ML estimates for known or invented materials.

Task: estimate the ML-PBEsol result for Ti2BiSb in Pbcm.
Answer: K0 94 GPa